Estimated by a model fitted to DFT

We ran ML-r2SCAN+rVV10 on P63/mmc NiSb(10-10) on R-3c CaCO3(10-11) (remark: this method failed a lab check: work of separation) and found that its separation work is 0.3 J m-2.

When a cubic Al(100)/cubic K$_{2}$Pt(110) junction is calculated with ML-r2SCAN+rVV10 (remark: this method failed a lab check: work of separation), the separation work is 1.8 J m-2.

We ran ML-r2SCAN+rVV10 on the FeB-structured ZrSi(111)–Sr(001) interface (remark: this method has passed no lab check, and failed one on pairs that react) and found that its ideal work of separation (W$_{sep}$) is 1.5 J m-2.

When P-6m2 WN(10-10) on Fm-3m Pb(100) is calculated with ML-r2SCAN+rVV10, the separation work is 0.7 J m-2.

We ran ML-r2SCAN+rVV10 on a rhombohedral MoS$_{2}$(0001)/tetragonal CuInS$_{2}$(101) junction and found that its separation work is 0.3 J m-2.

We ran ML-r2SCAN+rVV10 on a hexagonal K$_{3}$Sb(0001)/cubic CdS(110) junction and found that its separation work is 0.4 J m-2.

We ran ML-r2SCAN+rVV10 on a hexagonal TaSi$_{2}$(0001)/cubic FeRh(111) junction and found that its separation work is 4 J m-2.

We ran ML-r2SCAN+rVV10 on a tetragonal TiAl(001)/cubic NaI(110) junction (remark: this method failed a lab check: work of separation) and found that its separation work is 0.7 J m-2.

We ran ML-r2SCAN+rVV10 on Pm-3m LaSn3(110) on P4/mmm NbIr(110) and found that its separation work is 2.8 J m-2.

We ran ML-r2SCAN+rVV10 on Pm-3m ScAl3(100) on P-421c Pd4S(001) and found that its separation work is 4.5 J m-2.

When an orthorhombic Ga(100)/rhombohedral Sb(0001) junction is calculated with ML-r2SCAN+rVV10, the separation work is 0.6 J m-2.

We ran ML-r2SCAN+rVV10 on P-3m1 Sm2O2Se(01-11) on Pnma YScO3(001) and found that its separation work is 1.3 J m-2.

When a rhombohedral GaF$_{3}$(10$\bar{1}$4)/rhombohedral Al$_{4}$C$_{3}$(0001) junction is calculated with ML-r2SCAN+rVV10, the separation work is 0.7 J m-2.

We ran ML-r2SCAN+rVV10 on I4/mmm VNi3(112) on Pm-3m YPt3(111) and found that its separation work is 4.1 J m-2.

When Im-3m Nb(110) on Fm-3m K2SnCl6(110) is calculated with ML-r2SCAN+rVV10 (remark: this method failed a lab check: work of separation), the separation work is 1.8 J m-2.

We ran ML-r2SCAN+rVV10 on a cubic Rh(100)/cubic SrMnO$_{3}$(100) junction (remark: this method failed a lab check: work of separation) and found that its separation work is 3 J m-2.

When an orthorhombic CoB(110)/trigonal Er$_{2}$O$_{2}$Se(01$\bar{1}$1) junction is calculated with ML-r2SCAN+rVV10 (remark: this method failed a lab check: work of separation), the separation work is 1.7 J m-2.

We ran ML-r2SCAN+rVV10 on a cubic Mg$_{2}$Ge(110)/cubic SiC$_{2}$N$_{4}$(110) junction and found that its separation work is 0.9 J m-2.

We ran ML-r2SCAN+rVV10 on a hexagonal Nb$_{3}$S$_{4}$(10$\bar{1}$0)/cubic Co$_{2}$MnSi(110) junction and found that its separation work is 1.9 J m-2.

We ran ML-r2SCAN+rVV10 on a tetragonal IrO$_{2}$(100)/orthorhombic LaFeO$_{3}$(100) junction (remark: this method failed a lab check: work of separation) and found that its separation work is 3.2 J m-2.

We ran ML-r2SCAN+rVV10 on a trigonal BaZnO$_{2}$(0001)/orthorhombic LaInO$_{3}$(110) junction and found that its separation work is 2 J m-2.

We ran ML-r2SCAN+rVV10 on a cubic YAg(110)/cubic LaAlO$_{3}$(110) junction (remark: this method failed a lab check: work of separation) and found that its separation work is 2.2 J m-2.

When a cubic NiMnSb(100)/cubic CsPbBr$_{3}$(100) junction is calculated with ML-r2SCAN+rVV10 (remark: this method failed a lab check: work of separation), the separation work is 1.1 J m-2.

We ran ML-r2SCAN+rVV10 on a cubic PtIn$_{2}$(110)/orthorhombic Sr$_{2}$Ge(100) junction (remark: this method failed a lab check: work of separation) and found that its separation work is 1.3 J m-2.